Predictions of a model fitted to DFT for possibly hypothetical materials (not simulated directly).

Within ML-DFT-PBEsol, Fe4MgSc8 (space group I4/mmm) is found to have an intrinsic resistivity at 300 K of 92 uOhm cm.
AuCuHf2NbRh (space group P-6m2) was studied in ML-DFT (r2SCAN), where its plasma frequency equals 3.8 eV.